Machine-learning estimates, not calculations

## P63/mmc Mg(0001) on P213 PtAl(110)
ML-estimated r2SCAN+rVV10 results
work of separation: 2.7 J/m²

## NaTl-type LiGa(110) on top of cubic LuRh$_2$(110)
ML-estimated r2SCAN+rVV10 results
work of separation: 2.9 J/m²